Output of a DFT surrogate for materials that may not exist

ML-DFT-r2SCAN gives a neutral vacancy on the Ca sublattice in Ca2As2O7 [P2_1/c, #14] (calcium chemical potential at its upper limit) an energy of formation of 11.66 eV.
ML-DFT-r2SCAN gives a neutral vacancy on the Al sublattice in La12Al4TeN7 [R-3m, #166] (aluminum chemical potential at its upper limit) an energy of formation of 1.46 eV.
ML-DFT-r2SCAN gives a neutral vacancy on the Mg sublattice in Mg4B4PtRh7 [C2/m, #12] (magnesium chemical potential at its upper limit) an energy of formation of 2.59 eV.
ML-DFT-r2SCAN predicts that a neutral vacancy on the Ca sublattice in BaCa3Pd [Cmmm, #65] (calcium chemical potential at its upper limit) has an energy of formation of 1.16 eV.
ML-DFT-r2SCAN gives a neutral vacancy on the C sublattice in Hf2ZrC3 [P-3m1, #164] (carbon chemical potential at its upper limit) an energy of formation of 1.14 eV.
ML-r2SCAN+rVV10 gives a neutral Ga vacancy in Ga2Te2Se [Cmc21] (Ga-rich) an energy of formation of 2.51 eV.
ML-DFT-r2SCAN predicts that a neutral vacancy on the Y sublattice in Y3Ga9As4N8 [P-3, #147] (yttrium chemical potential at its upper limit) has an energy of formation of 7.27 eV.
ML-DFT-r2SCAN predicts that a neutral vacancy on the Sr sublattice in SrHgP2O7 [P2_1/c, #14] (strontium chemical potential at its upper limit) has an energy of formation of 11.49 eV.
ML-DFT-r2SCAN predicts that a neutral vacancy on the S sublattice in Ta2PtS6 [P-3m1, #164] (sulfur chemical potential at its upper limit) has an energy of formation of 1.73 eV.
ML-r2SCAN+U gives a neutral vacancy on the O sublattice in Fr2MnBAsO6 [P2_1, #4] (oxygen chemical potential at its upper limit) an energy of formation of 2.55 eV.
ML-DFT-r2SCAN gives a neutral vacancy on the Y sublattice in Y2Pt3Si [Pmm2, #25] (yttrium chemical potential at its upper limit) an energy of formation of 4.40 eV.
ML-r2SCAN+rVV10 gives a neutral vacancy on the Se sublattice in Li7Mg6Hg4SbSe12 [C2, #5] (selenium chemical potential at its upper limit) an energy of formation of 2.82 eV.
ML-DFT-r2SCAN predicts that a neutral vacancy on the Ti sublattice in Ti3Co [Fm-3m, #225] (titanium chemical potential at its upper limit) has an energy of formation of 0.75 eV.
ML-DFT-r2SCAN gives a neutral vacancy on the Mo sublattice in ordered Mo0.2W0.8 [Pnnm, #58] (molybdenum chemical potential at its upper limit) an energy of formation of 3.45 eV.
ML-DFT-r2SCAN predicts that a neutral O vacancy in BaGa2O4 [Fd-3m] (O-rich) has an energy of formation of 4.56 eV.
ML-r2SCAN+rVV10 gives a neutral Sb vacancy in La6Bi5Sb [C2/m] (Sb-rich) an energy of formation of 3.85 eV.